| compound | method | energy per unit interface area [J/m2] |
|---|---|---|
| HfC/AlP(001) interface | ML-r²SCAN | 1.06 |